Sc in the Al matrix (T = 550 K) was studied in ML-r²SCAN, where its free energy of segregation to grain boundaries equals -0.38 eV.

an orthorhombic ThAuBi2(131) slab in Cmcm was studied in ML-r²SCAN, where its adsorption energy of H by r2SCAN equals -0.22 eV.

tetragonal Sb3Pd5Cu4 in P4/mmm was studied in ML-r²SCAN, where its formation energy equals -0.19 eV/atom.

tetragonal Mg4Rh3Ag in I4/mmm was studied in ML-PBEsol with spin–orbit coupling, where its phonon-limited resistivity at 300 K equals 5.3 μΩ cm.

Within ML-r²SCAN, an isolated As impurity in cubic bismuth (Bi) in Fm-3m is found to have a heat of solution from its element of 0.34 eV.

Within ML-r2SCAN+rVV10, amorphous Sn0.73In0.14Al0.13O1.87 (remark: a learned potential made the glass) is found to have a Young's modulus of 131 GPa.

Within ML-r²SCAN, a triclinic Li2CdSnTe3S(100) slab in P1 is found to have a surface energy of 0.30 J/m2.

Within ML-r²SCAN, monoclinic CaCdCo2B4O11 in C2/m is found to have a mean lattice thermal conductivity with one isotope of each element at 300 K by the Boltzmann equation in r2SCAN of 9.2 W/(m K).